Zn(0001) on SnO2-ended BaSnO3(001) (cubic perovskite structure) / ML-r2SCAN+rVV10 (remark: this method failed a lab check) / work of separation 1.1 J/m²